A machine-learned model estimated all of the following values to approximate the stated functional; they are not calculations or measurements. Some random noise has been added.

For a single Ni interstitial at the Au/Si(110) interface (remark: an idealized interface), the estimated r2SCAN best-site segregation energy (interface minus semiconductor interior) is about -0.9 eV.
At the estimated HSE06 level, the binding energy (drop in energy from two distant neutral defects to one neutral pair) for the Be-on-Si substitution immediately neighbouring Ti substituting for Si in silicon is 0.7 eV.
System: a pair of adjacent defects in zinc-blende GaP comprising a single Cr interstitial and the Ge-on-Ga substitution; functional: estimated HSE06; neutral-pair binding energy: 0.24 eV.
The best-site segregation energy (interface minus semiconductor interior) for the Mo_i defect at the interface of Sr5Ge3 (relaxed from COD 8101451) on Si(110) (remark: an idealized interface), according to estimated r2SCAN, is -1.69 eV.
Checked the estimated r2SCAN dopant segregation energy for substitutional Zn at the interface between amorphous SiO1.22N0.52 and SiGe(001) (remark: an idealized interface; a learned potential made the glass) and got -0.8 eV.
The relaxed separation work for the CuAu(101)/anti-CdI2-type Ta2C(01-11) boundary decorated with an amount of N equivalent to 1/4 ML (remark: not checked against measurements), according to estimated r2SCAN, is 1.73 J/m2.
For the separation energy per unit area (after relaxation, impurity kept on the side that minimizes the energy) of Ag(111) on Al-ended Ti2AlC(0001) (211 MAX structure) with 3.1e14 atoms/cm² of Ti between them (remark: not checked against measurements), estimated r2SCAN yields 2.2 J/m2.
Turning to Ni(001) deposited over 5.6 atoms/nm² of O on Al2O3(11-20) (corundum structure) (remark: this method failed a lab check: a work of adhesion's change between two substrates), the estimated r2SCAN+rVV10 relaxed work of separation (cost per unit area of detaching the film, with the impurity on the more favourable face) amounts to 1.8 J/m².
For Sn on the Si sublattice at the plane of contact between Ir and SiGe(110) (remark: an idealized interface), estimated r2SCAN gives the interfacial segregation energy (energy at the preferred interface site, taking the semiconductor interior as zero) as -0.9 eV.
When Ti-ended 211 MAX-type Ti2AlC(0001) covered first with 1.2e15 Cl atoms per square centimetre and then with Ag(111) (remark: not checked against measurements) is treated with estimated r2SCAN, the relaxed film-substrate work of separation is 0.1 J/m2.
With exchange and correlation described by estimated HSE06, the pair binding energy (neutral charge states, negative if unbound) for Zr at an interstitial site adjacent to one Sb atom in place of a host Si atom in hafnon, HfSiO4 is 2.6 eV.
Estimated relaxed film-substrate work of separation for Mn5Si3-type Ti5Si3(10-10) coated with Ag(111), with N at 0.65 monolayer coverage at the boundary (remark: not checked against measurements) (estimated r2SCAN): about 0.95 J/m2.
The entry for interstitial Mo adjacent to one Pd atom in an interstitial position in Si records the estimated HSE06 binding energy (separated minus paired, all defects neutral) as 1.2 eV.
With estimated r2SCAN, the segregation energy (energy change on moving the dopant from inside the semiconductor to its most stable interface site) for a single vanadium interstitial at the interface of Si(110) with an overlayer of Be (remark: an idealized interface) is -2.1 eV.
Within estimated r2SCAN, the best-site segregation energy (interface minus semiconductor interior) for an interface between CaGe and Si(001) containing Zr at an interstitial site (remark: an idealized interface) comes to -1.1 eV.
Estimated HSE06 predicts the pairing energy (isolated neutral defects minus neutral pair, positive if bound) for a defect pair in SiGe with Zn substituting for Ge next to Na occupying one Ge site to be 1.06 eV.
